Estimated by a model fitted to DFT

monoclinic Ga2O3, La at a site normally held by Ga immediately neighbouring Na occupying one Ga site; ML-HSE06; E_B (neutral) 0.63 eV
monoclinic ZrO2 in P21/c, complex of Cl replacing an O atom and a Nb_Zr substitution; ML-HSE06; energy released by the reaction Cl_O(+1) + Nb_Zr(0) → Cl_O–Nb_Zr(+1) 0.29 eV